Estimated by a model fitted to DFT

## C2/c Li3TaO4(001) grown on I-4 ZnAl2Te4(100)
estimated r²SCAN+rVV10 results
work of separation per unit area: 0.25 J/m²

## Fm-3m BaF2(111) grown on P63mc ZnS(0001)B
estimated r²SCAN+rVV10 results
work of separation per unit area: 0.36 J/m²

## Im-3m Ta(110) on P3121 BiPO4(10-10)
estimated r²SCAN+rVV10 results
remark: this method failed a lab check: work of separation
work of separation per unit area: 2.04 J/m²

## Fd-3m C(100) grown on F-43m ScAuSn(110)
estimated r²SCAN+rVV10 results
work of separation per unit area: 4.16 J/m²

## P42/mnm TaO2(100) grown on P63/mmc La(0001)
estimated r²SCAN+rVV10 results
work of separation per unit area: 1.77 J/m²

## Fd-3m ScNi2(111) grown on Aea2 Si2CN4(100)
estimated r²SCAN+rVV10 results
remark: this method failed a lab check: work of separation
work of separation per unit area: 2.05 J/m²

## I4/mmm MoSi2(001) grown on P-4m2 HgCdTe2(112) [zincblende (110)]
estimated r²SCAN+rVV10 results
remark: this method failed a lab check: work of separation
work of separation per unit area: 0.99 J/m²

## P63/mmc Cd(10-10) on Immm V3B4(001)
estimated r²SCAN+rVV10 results
work of separation per unit area: 2.71 J/m²

## Pm-3m LaZn(100) grown on P63/mmc Ti2AlN(0001)
estimated r²SCAN+rVV10 results
work of separation per unit area: 3.46 J/m²

## Pbcn AlTaO4(010) on P2/c MgWO4(010)
estimated r²SCAN+rVV10 results
work of separation per unit area: 1.86 J/m²

## caesium chloride-type RuSi(110)/CuZn(110) interface
estimated r²SCAN+rVV10 results
remark: this method has passed no lab check, and failed one on pairs that react
interface separation energy: 3.05 J/m²

## B-terminated rhenium diboride-type ReB2(0001)/Zr(0001) interface
estimated r²SCAN+rVV10 results
remark: this method has passed no lab check, and failed one on pairs that react
interface separation energy: 4.89 J/m²

## P4/nmm PrOI(001) grown on C2/m BiSe2(100)
estimated r²SCAN+rVV10 results
work of separation per unit area: 0.27 J/m²

## P63/mcm Sc5Si3(0001) grown on P63/mmc Nd(0001)
estimated r²SCAN+rVV10 results
work of separation per unit area: 2.22 J/m²

## Fm-3m Co2MnSi(110) grown on Pnma CaZrO3(001)
estimated r²SCAN+rVV10 results
remark: this method failed a lab check: work of separation
work of separation per unit area: 1.52 J/m²

## Pm-3m TiRu(110) grown on Pnma HfSi(110)
estimated r²SCAN+rVV10 results
work of separation per unit area: 3.58 J/m²

## Pm-3m BaMoO3(100) grown on I4mm BaSrTi2O6(110) [perovskite (100)]
estimated r²SCAN+rVV10 results
remark: this method failed a lab check: work of separation
work of separation per unit area: 2.9 J/m²

## Fd-3m Si(111) on Cmcm BaPdS2(010)
estimated r²SCAN+rVV10 results
work of separation per unit area: 1.3 J/m²

## P21/c MoO2(010) grown on P3121 GaPO4(0001)
estimated r²SCAN+rVV10 results
remark: this method failed a lab check: work of separation
work of separation per unit area: 1.52 J/m²

## R-3c Ti2O3(0001) grown on Fm-3m KCl(100)
estimated r²SCAN+rVV10 results
remark: this method failed a lab check: work of separation
work of separation per unit area: 0.7 J/m²

## rock salt-type HfN(110)/Pd(111) interface
estimated r²SCAN+rVV10 results
remark: this method has passed no lab check, and failed one on pairs that react
interface separation energy: 4.21 J/m²

## P63/mcm Hf5Si3(0001) grown on Fm-3m Co2FeAl(111)
estimated r²SCAN+rVV10 results
work of separation per unit area: 4.39 J/m²

## P6/mmm ThNi2(10-10) grown on P4/mmm CoPt(001)
estimated r²SCAN+rVV10 results
work of separation per unit area: 4.57 J/m²

## Pnnm CrB4(101) on Pm-3m LaMg(110)
estimated r²SCAN+rVV10 results
work of separation per unit area: 3.06 J/m²

## Fd-3m Ag2MoO4(110) on R-3c LaAlO3(11-20)
estimated r²SCAN+rVV10 results
work of separation per unit area: 1.23 J/m²

## R-3m YOF(0001) grown on Fm-3m SrSe(100)
estimated r²SCAN+rVV10 results
work of separation per unit area: 0.32 J/m²

## Im-3m Li(111) on Pm-3m SmRh(100)
estimated r²SCAN+rVV10 results
work of separation per unit area: 2.47 J/m²

## Fm-3m Co2FeGa(100) grown on Pm-3m CsCl(110)
estimated r²SCAN+rVV10 results
remark: this method failed a lab check: work of separation
work of separation per unit area: 0.44 J/m²

## Pnma Sb2Se3(101) grown on P-4m2 AlInAs2(001) [zincblende (100)]
estimated r²SCAN+rVV10 results
work of separation per unit area: 0.45 J/m²

## Pm-3n Nb3Ge(110) grown on P6/mmm ZrB2(10-11)
estimated r²SCAN+rVV10 results
work of separation per unit area: 4.09 J/m²

## Cd(0001) on BN(110) (zinc blende structure)
estimated r²SCAN+rVV10 results
remark: this method failed its lab check
interface separation energy: 0.64 J/m²

## Cmcm NiB(010) grown on P-3m1 Co2AlSi2(01-11)
estimated r²SCAN+rVV10 results
work of separation per unit area: 2.63 J/m²